Surrogate-model predictions

Task: estimate the ML-r2SCAN+rVV10 result for TaN (10−10) (tungsten carbide type) covered by Pt (001) (remark: this method has passed no lab check, and failed one on pairs that react).
Answer: interfacial work of separation 2.5 J m⁻²

Q: What does ML-r2SCAN+rVV10 give for Th (100) (Fm-3m)/AlNbO4 (001) (C2/m) (remark: this method failed a lab check: work of separation)?
A: The interfacial work of separation is 1.3 J m⁻².

Q: What does ML-r2SCAN+rVV10 give for Zr5Si3 (10-10) (P63/mcm)/SrF2 (110) (Fm-3m) (remark: this method failed a lab check: work of separation)?
A: The interfacial work of separation is 1.1 J m⁻².

Task: estimate the ML-r2SCAN+rVV10 result for Pna21 ZnSiN2(010) on Pm-3m KMgF3(110).
Answer: interfacial work of separation 0.8 J m⁻²

Q: What does ML-r2SCAN+rVV10 give for Fm-3m TaN(100) on Fddd RuAl2(111) (remark: this method failed a lab check: work of separation)?
A: The interfacial work of separation is 2.3 J m⁻².

Task: estimate the ML-r2SCAN+rVV10 result for PrCd (110) (Pm-3m)/LaCuOS (001) (P4/nmm) (remark: this method failed a lab check: work of separation).
Answer: interfacial work of separation 2.1 J m⁻²

Task: estimate the ML-r2SCAN+rVV10 result for V5Si3 (100) (I4/mcm)/MoO2 (100) (P42/mnm).
Answer: interfacial work of separation 3.3 J m⁻²

Task: estimate the ML-r2SCAN+rVV10 result for V5Si3 (110) (I4/mcm)/Sb (01-15) (R-3m).
Answer: interfacial work of separation 2.6 J m⁻²

Task: estimate the ML-r2SCAN+rVV10 result for YSi2 (10-10) (P6/mmm)/ZrRh3 (110) (Pm-3m).
Answer: interfacial work of separation 4.5 J m⁻²

Q: What does ML-r2SCAN+rVV10 give for Cu15Si4 (110) (I-43d)/SrTl (110) (Pm-3m)?
A: The interfacial work of separation is 2 J m⁻².

Q: What does ML-r2SCAN+rVV10 give for Nb2AlC (0001) (P63/mmc)/ZnGeAs2 (110) (I-42d) (remark: this method failed a lab check: work of separation)?
A: The interfacial work of separation is 3.2 J m⁻².

Q: What does ML-r2SCAN+rVV10 give for C2/c BiVO4(11-1) on Cmcm TlI(010)?
A: The interfacial work of separation is 0.4 J m⁻².